Surrogate-model predictions

Within surrogate r2SCAN+rVV10, Im-3m Cr(110) on P21/c As2Se3(010) (remark: this method failed a lab check: work of separation) is found to have a work of separation of 2.3 J/m².